Calculated results with some random noise added

According to approximate HSE, a defect pair of a manganese-for-gallium substitution and an indium-for-gallium substitution in hexagonal GaN has a pairing energy (> 0 is attractive) for neutral pair from neutral constituents of 0.53 eV.
According to approximate HSE, a defect pair of fluorine at an interstitial site and fluorine at an interstitial site in cubic In2O3 (remark: F_i–F_i(+1) can rearrange into a lower defect; F_i–F_i can rearrange into a lower defect; F_i(+1) can rearrange into a lower defect; F_i can rearrange into a lower defect) has a pairing energy (> 0 is attractive) for F(i)⁰ + F(i)⁺¹ → (F(i)–F(i))⁺¹ of 0.24 eV.
According to approximate HSE, a defect pair of fluorine at an interstitial site and a carbon antisite on the silicon site in 4H-SiC (space group P63mc) (remark: the host may rearrange around C_Si–F_i(+1); C_Si–F_i can rearrange into a lower defect) has a pairing energy (> 0 is attractive) for E_F at midgap of 0.03 eV.
According to approximate HSE, a defect pair of a niobium-for-tungsten substitution and a nitrogen-for-sulfur substitution in 2H-WS2 (space group P63/mmc) has a pairing energy (> 0 is attractive) for N(S)⁻¹ + Nb(W)⁻¹ → (N(S)–Nb(W))⁻² of -0.5 eV.
At the approximate HSE level, a defect pair of a gallium self-interstitial and a carbon-for-oxygen substitution in β-Ga2O3 (remark: C_O–Ga_i(+7) may not be converged; C_O(+5) may not be converged) shows a pairing energy (> 0 is attractive) for Fermi level at the host's own trapped hole's level of -2.99 eV.
At the approximate HSE level, a defect pair of a substitutional nitrogen dopant and a substitutional germanium dopant in diamond (C) shows a pairing energy (> 0 is attractive) for Ge(C)⁰ + N(C)⁺¹ → (Ge(C)–N(C))⁺¹ of 1.14 eV.
At the approximate HSE level, a defect pair of a strontium-for-hafnium substitution and a lanthanum-for-hafnium substitution in hafnium oxide (HfO2) (space group Pca21) (remark: the host may rearrange around La_Hf–Sr_Hf(0)) shows a pairing energy (> 0 is attractive) for La(Hf)⁰ + Sr(Hf)⁰ → (La(Hf)–Sr(Hf))⁰ of 0.87 eV.
At the approximate HSE level, an oxygen–aluminum divacancy in sapphire (Al2O3) (remark: the host may rearrange around v_Al–v_O(-3); v_Al can rearrange into a lower defect) shows a pairing energy (> 0 is attractive) for V(Al)⁻³ + V(O)⁰ → (V(Al)–V(O))⁻³ of 0.19 eV.
According to approximate HSE, a defect pair of hydrogen at an interstitial site and hydrogen at an interstitial site in low quartz (SiO2) has a pairing energy (> 0 is attractive) for H(i)⁻¹ + H(i)⁺¹ → (H(i)–H(i))⁰ of 3.73 eV.
According to approximate HSE, a defect pair of a titanium-for-magnesium substitution and a lithium-for-magnesium substitution in rock-salt MgO has a pairing energy (> 0 is attractive) for Li(Mg)⁻¹ + Ti(Mg)⁰ → (Li(Mg)–Ti(Mg))⁻¹ of 0.22 eV.
According to approximate HSE, a defect pair of an aluminum-for-germanium substitution and an aluminum-for-germanium substitution in rutile GeO2 (space group P42/mnm) has a pairing energy (> 0 is attractive) for neutral pair from neutral constituents of -0.05 eV.
At the approximate HSE level, a defect pair of the calcium vacancy and a sodium-for-calcium substitution in cubic CaF2 (remark: Na_Ca–v_Ca(-3) may not be converged) shows a pairing energy (> 0 is attractive) for E_F at the CBM of -1 eV.
At the approximate HSE level, a defect pair of hydrogen at an interstitial site and a phosphorus-for-silicon substitution in zircon (ZrSiO4) shows a pairing energy (> 0 is attractive) for P(Si)⁺¹ + H(i)⁻¹ → (P(Si)–H(i))⁰ of 0.4 eV.
At the approximate HSE level, a defect pair of an yttrium-for-hafnium substitution and a carbon-for-oxygen substitution in hafnium zirconium oxide (HfZrO4) (space group Pc) (ordered arrangement of the alloy atoms) (remark: the host may rearrange around C_O–Y_Hf(+3); the host may rearrange around C_O(+4)) shows a pairing energy (> 0 is attractive) for C(O)⁺⁴ + Y(Hf)⁻¹ → (C(O)–Y(Hf))⁺³ of 0.72 eV.
According to approximate HSE, a defect pair of chromium at an interstitial site and a substitutional gallium dopant in Si-I has a pairing energy (> 0 is attractive) for Ga(Si)⁻¹ + Cr(i)⁺¹ + h⁺ → (Ga(Si)–Cr(i))⁺¹ of 0.61 eV.
According to approximate HSE, Sr on La's site next to Zr on La's site in hexagonal La2O3 (space group P-3m1) has a pairing energy (> 0 is attractive) for E_F at the CBM of 0 eV.
At the approximate HSE level, a defect pair of a nitrogen-for-tellurium substitution and an aluminum-for-zinc substitution in zinc-blende ZnTe shows a pairing energy (> 0 is attractive) for Al(Zn)⁺¹ + N(Te)⁻¹ → (Al(Zn)–N(Te))⁰ of 0.73 eV.
At the approximate HSE level, Mg on Al's site next to a vacancy of O in rhombohedral LaAlO3 (space group R-3c) shows a pairing energy (> 0 is attractive) for neutral pair from neutral constituents of 4.38 eV.
According to approximate HSE, a defect pair of a silicon antisite on the nitrogen site and a magnesium-for-silicon substitution in β-Si3N4 has a pairing energy (> 0 is attractive) for Mg(Si)⁻² + Si(N)⁻¹ → (Mg(Si)–Si(N))⁻³ of -1.02 eV.
At the approximate HSE level, a defect pair of the boron vacancy and a carbon-for-boron substitution in cubic BN shows a pairing energy (> 0 is attractive) for neutral pair from neutral constituents of 4.19 eV.
According to approximate HSE, a defect pair of the oxygen vacancy and a hafnium-for-yttrium substitution in bixbyite Y2O3 has a pairing energy (> 0 is attractive) for Hf(Y)⁰ + V(O)⁰ → (Hf(Y)–V(O))⁰ of 0.29 eV.
At the approximate HSE level, a defect pair of a sulfur-for-phosphorus substitution and an oxygen-for-phosphorus substitution in zinc-blende GaP (space group F-43m) (remark: the host may rearrange around O_P–S_P(0)) shows a pairing energy (> 0 is attractive) for neutral pair from neutral constituents of 2.05 eV.
According to approximate HSE, a defect pair of the arsenic vacancy and a magnesium-for-gallium substitution in cubic GaAs (remark: v_As can rearrange into a lower defect) has a pairing energy (> 0 is attractive) for Mg(Ga)⁻¹ + V(As)⁺¹ → (Mg(Ga)–V(As))⁰ of 1.22 eV.
At the approximate HSE level, Al on Si's site next to a vacancy of O in HfSiO4 (space group I41/amd) shows a pairing energy (> 0 is attractive) for Al(Si)⁻¹ + V(O)⁺¹ → (Al(Si)–V(O))⁰ of 1 eV.
According to approximate HSE, a defect pair of a zinc-for-indium substitution and a cadmium-for-indium substitution in zinc-blende InP (remark: the host may rearrange around Cd_In–Zn_In(0)) has a pairing energy (> 0 is attractive) for neutral pair from neutral constituents of 0.6 eV.
At the approximate HSE level, B on Si's site next to C on Si's site in zinc-blende SiGe (space group F-43m) (an ordered alloy) (remark: B_Si–C_Si(-1) can rearrange into a lower defect; B_Si(-1) can rearrange into a lower defect; C_Si(0) can rearrange into a lower defect) shows a pairing energy (> 0 is attractive) for E_F at the VBM of 0.18 eV.
At the approximate HSE level, a defect pair of fluorine at an interstitial site and a niobium-for-zirconium substitution in monoclinic ZrO2 (space group P21/c) (remark: Nb_Zr–F_i can rearrange into a lower defect; the host may rearrange around F_i(0); F_i can rearrange into a lower defect) shows a pairing energy (> 0 is attractive) for Nb(Zr)⁺¹ + F(i)⁰ → (Nb(Zr)–F(i))⁺¹ of 0.07 eV.
According to approximate HSE, a defect pair of the sulfur vacancy and a sodium-for-zinc substitution in cubic ZnS has a pairing energy (> 0 is attractive) for neutral pair from neutral constituents of 1.92 eV.